These calculated values have been blurred a little, so none is exact.

Q: What is the approximate DFT-r2SCAN ΔG_seg at grain boundaries for Os dissolved in Pd at 500 K? A: -0.10 eV.
Applied to In in Au at 550 K, approximate DFT-r2SCAN gives the ΔG_seg at grain boundaries as about -0.22 eV.
The approximate DFT-r2SCAN ΔG_seg at grain boundaries for La in Ti at 900 K is about -0.44 eV.
The short answer is that the approximate DFT-r2SCAN ΔG_seg at grain boundaries for Pd dissolved in Mo at 900 K is about -1.14 eV.
We report the approximate DFT-r2SCAN ΔG_seg at grain boundaries for Pd in Ag at 450 K as about -0.15 eV.
When Au dissolved in Ag at 750 K is treated with approximate DFT-r2SCAN, the ΔG_seg at grain boundaries is -0.14 eV.
Modelling In in Ru at 400 K with approximate DFT-r2SCAN, one finds that the ΔG_seg at grain boundaries is -0.75 eV.
For Cu dissolved in Ni at 600 K, the ΔG_seg at grain boundaries at the approximate DFT-r2SCAN level of theory is -0.06 eV.
In approximate DFT-r2SCAN, the ΔG_seg at grain boundaries associated with S dissolved in Pt at 850 K is -1.2 eV.
The ΔG_seg at grain boundaries that approximate DFT-r2SCAN assigns to Tl dissolved in Ti at 600 K is about -0.31 eV.
Checked the approximate DFT-r2SCAN ΔG_seg at grain boundaries for Fe dissolved in Ni at 600 K and got about -0.3 eV.
According to approximate DFT-r2SCAN, the ΔG_seg at grain boundaries for Au in Ru at 900 K equals about -0.75 eV.
